1. titanium aluminum oxide (TiAl3O6) (#148), neutral V_O, O-rich: ML-r²SCAN+U defect formation energy 6.74 eV